Compound	Functional	Remark	Hole barrier from the first layer into the second [eV]
junction between CaSnO3 and Ba0.5Sr0.5Zr0.5Ge0.5O3 on La0.5Y0.5InO3(001)	an ML model of a dielectric-dependent hybrid + SOC	this method failed a lab check	-0.40
junction between Y0.5La0.5InO3 and PbSnO3 on BaTiO3(001)	an ML model of a dielectric-dependent hybrid + SOC	this method failed a lab check	-0.38